All results below come from a machine-learned surrogate that estimates what the named method would give; none is a calculation or measurement. Some random noise has been added.

In this work, the relaxed separation energy per unit area for Hf-ended orthorhombic perovskite-type SrHfO3(010) coated with TiAl(101), with Al impurities at 1.0e15 cm⁻² at the boundary (remark: not checked against measurements) at the ML-estimated r2SCAN level is about 0.8 J/m2.
As for the Hf(0001)-on-baddeleyite-type HfO2(111) interface carrying 1.2e15 C atoms per square centimetre (remark: not checked against measurements), the work of separation (relaxed separated slabs minus the joined interface, per unit area, with the impurity on its preferred side) with ML-estimated r2SCAN comes out at about 0.02 J/m².
The ML-estimated r2SCAN number for the relaxed work of adhesion of Bi(0001) on GaN(10-10) (wurtzite structure) with S at a coverage of 2.29 ML where the two meet (remark: not checked against measurements) is 0.1 J/m².
Note on ZrO2(110) (polar orthorhombic hafnia structure) coated with Sn(100), with 0.92 ML of P at the boundary (remark: not checked against measurements): relaxed separation energy per unit area with ML-estimated r2SCAN is 0.25 J/m2.
The relaxed work of separation that ML-estimated r2SCAN assigns to TiSi-ended Mn5Si3-type Ti5Si3(0001) covered first with S impurities at 2.1e14 cm⁻² and then with Cu(111) (remark: not checked against measurements) is 1.4 J/m².
As for Ag(001) bonded to ZrO2(-111) (baddeleyite structure) with S at 1/3 monolayer coverage in between (remark: this method failed a lab check: a work of adhesion's change between two substrates), the interfacial work of separation with ML-estimated r2SCAN+rVV10 comes out at 0.61 J/m².
Our ML-estimated r2SCAN estimate of the relaxed interfacial work of separation for the TiN(001)/Mo-ended CuAl2-type Mo2B(001) junction incorporating 0.12 ML of Ti (remark: not checked against measurements) is 1.85 J/m2.
ML-estimated r2SCAN work of separation (relaxed, with the impurity staying on whichever surface gives the lower energy) for Fe(110) on Al-ended γ-LiAlO2-type LiAlO2(101) with 13.2 atoms/nm² of H trapped beneath the film (remark: not checked against measurements): 0.7 J/m2.
For TiN(001) on SiC(110) (zinc blende structure) with an amount of Cl equivalent to 0.12 ML trapped beneath the film (remark: not checked against measurements), the relaxed adhesion energy (work per area to split the interface, minimized over which surface keeps the impurity) expected from ML-estimated r2SCAN is 0.07 J/m².
